A (111)-oriented surface of orthorhombic B5CoRu3 (Amm2) was studied in ML-r2SCAN meta-GGA, where its surface energy equals 2.20 J/m².
Within ML-r2SCAN meta-GGA, a (122)-oriented surface of orthorhombic CaCu2O4Sr (Amm2) is found to have a surface energy of 0.99 J/m².
A (010)-oriented surface of monoclinic CdNbTe (Cm) was studied in ML-r2SCAN meta-GGA, where its surface energy equals 0.77 J/m².
The (10-11) surface of InZr3 (P6/mmm) was studied in ML-r2SCAN meta-GGA, where its surface energy equals 1.78 J/m².
Within ML-r2SCAN+rVV10, a (100)-oriented surface of monoclinic AsBi3S3Te3 (Cm) is found to have a surface energy of 0.25 J/m².
A (001)-oriented surface of triclinic Ge2Li2Mg2N6Na2Sr (P-1) was studied in ML-r2SCAN meta-GGA, where its surface energy equals 0.97 J/m².
The (11-26) surface of La9Mg3Ta16Fe2Co3 (R3m) was studied in ML-r2SCAN meta-GGA, where its surface energy equals 1.38 J/m².
The (10-14) surface of Fe4CoGe2 (R-3m) was studied in ML-r2SCAN meta-GGA, where its surface energy equals 1.72 J/m².